# A fitted model's guesses for known or invented materials (not calculations)

ML-r2SCAN with HSE06 band edges run on PtSn on AlGaAs2(110) (remark: this method failed a lab check) finished: n-SBH = 1.02 eV